Estimated by a model fitted to DFT

{"formula": "zincblende ZnS", "case": "complex of a substitutional Ga impurity at the Zn site and a substitutional In impurity at the Zn site", "xc": "surrogate HSE06 hybrid DFT", "remark": "shallow levels aren't counted", "(+2/0) CTL above the VBM [eV]": 2.65}